Predictions of a model fitted to DFT for known or invented materials (not first-principles results):

Within ML-r2SCAN+rVV10, 70P2O5·11.8Ta2O5·18.2GeO2 glass (remark: a learned potential made the glass) is found to have a modulus of elasticity of 61 GPa. monolayer Sb2Te3 on Sn(101) was studied in ML-r2SCAN+rVV10, where its unrelaxed work of separation W_sep equals 0.44 J/m². the (100) CrGa4Ge2Bi2O15 surface in Pbam (from the bulk band edges) was studied in ML-r2SCAN, where its ionisation energy equals 5.87 eV. Mn_Cu in Cu3AsS4 in I-42m (defect formation energy minimized over growth conditions) was studied in ML-r2SCAN with HSE06 band edges (remark: further charges may be stable), where its ΔH_f (E_F = E_VBM + E_g/2) equals 0.67 eV. Within ML-r2SCAN+rVV10, AuSbS2 in R-3m is found to have a ΔE_f of -0.10 eV/atom. Within ML-r2SCAN, La2AgSn in Fm-3m is found to have a ħω_p of 2.81 eV. LaPrGa2O6 in R3 was studied in ML-r2SCAN, where its static dielectric constant ε_0 equals 28.3. a cubic Ir (110)/orthorhombic Ag2SO4 (111) stack was studied in ML-r2SCAN+rVV10 with HSE06 band edges (remark: this method failed a lab check), where its electron injection barrier equals 1.28 eV. Within ML-r2SCAN, amorphous Fe57La15Hf15Nb13 oxide (remark: a learned potential made the glass) is found to have a static dielectric constant ε_0 of 19.2. Within ML-r2SCAN, Y6OsO12 in R-3 is found to have an electronic dielectric constant of 4.99. Al-Ge-O-N glass (cation ratio Al:Ge = 54:46, N/(N+O) = 0.51) was studied in ML-r2SCAN (remark: a learned potential made the glass), where its static dielectric constant ε_0 equals 10.3. MgZnSe2 in Pnma was studied in ML-HSE06, where its electronic dielectric constant equals 4.97. Within ML-r2SCAN+rVV10, 41.8Ga2O3·58.2SiO2 glass (remark: a learned potential made the glass) is found to have a per-atom formation energy of -2.38 eV/atom. Within ML-r2SCAN+rVV10 with HSE06 band edges, P-1 CaGe2O5(010) on R-3c Al2O3(01-12), fit 2 is found to have a VBO (CaGe2O5 relative to Al2O3) of -0.53 eV. La3RuAl3Si2 in P-62m was studied in ML-r2SCAN, where its ΔE_f equals -0.66 eV/atom. Rh (111) on LiGaO2 (010) (β-NaFeO2 type) was studied in ML-r2SCAN+rVV10 with HSE06 band edges, where its electron injection barrier equals 1.89 eV. Within an ML model of a dielectric-dependent hybrid with spin–orbit coupling, the junction between β-AlGa0.75In0.25O3 and β-Al1.25In0.25Ga0.5O3, coherently strained to (010)-oriented β-Al0.5In0.5GaO3 (remark: this method failed a lab check) is found to have a CBO (β-Al1.25In0.25Ga0.5O3 relative to β-AlIn0.25Ga0.75O3) of 0.11 eV. Within ML-r2SCAN+rVV10, Li2La7Mg6ScCo15 in P31m is found to have a ħω_p of 1.68 eV. cubic Ag (100) deposited on cubic SrN2O6 (100) was studied in ML-r2SCAN+rVV10 (remark: this method failed a lab check), where its work of separation W_sep equals 0.33 J/m². Within ML-r2SCAN, SrIr3Ga2 in P6/mmm is found to have an estimated electronic band gap of 0.00 eV. Within ML-r2SCAN+rVV10, Zr43N34H23 glass (density 2.542 g/cm³) (remark: a learned potential made the glass) is found to have a modulus of elasticity of 187 GPa. Within ML-r2SCAN+rVV10, amorphous W39Si29Ti23Ga9 oxide (remark: a learned potential made the glass) is found to have a per-atom formation energy of -2.59 eV/atom. Within ML-r2SCAN, a dilute solid solution of antimony in aluminum in Fm-3m is found to have an E_sol relative to the pure solute element of 1.37 eV. Si0.87Ba0.05La0.04B0.04O0.896N0.676 glass was studied in ML-r2SCAN+rVV10 (remark: a learned potential made the glass), where its modulus of elasticity equals 120 GPa. Within an ML model of the study of adsorption in HSE06+D4 (starting from r2SCAN's structures), the (111) surface of Co20Al2GaB6 in Fm-3m is found to have a H adsorption energy (HSE06+D4) of -0.80 eV. MgScF5 in C2/c was studied in ML-r2SCAN+U, where its effective mass of a hole (m*_h) equals 7.5 m₀. YOI in P4/nmm was studied in ML-r2SCAN+rVV10 (remark: without LO-TO splitting), where its ω_max(Γ) equals 527 cm^-1. the (11-3) BaAu2Al3 surface in C2/m was studied in an ML model of the study of adsorption in HSE06 (starting from r2SCAN+rVV10's structures), where its adsorption energy E_ads of S at the HSE06 level equals -2.02 eV. The (10-1) surface of Nb3V4Fe2 in P-1 was studied in an ML model of the study of adsorption in HSE06+D4 (starting from r2SCAN's structures), where its H adsorption energy (HSE06+D4) equals -1.24 eV. Au3HSe2O8 in P21/m was studied in ML-HSE06, where its estimated electronic band gap equals 2.14 eV. Within ML-HSE06, the (011) RbSr2SbO5 surface in Immm (from the bulk band edges) is found to have an ionisation energy of 4.56 eV. Within ML-r2SCAN, Mg2OS in Pmmn is found to have an average lattice thermal conductivity κ_L at 300 K without isotope scattering (Boltzmann transport equation, r2SCAN) of 9.4 W m⁻¹ K⁻¹.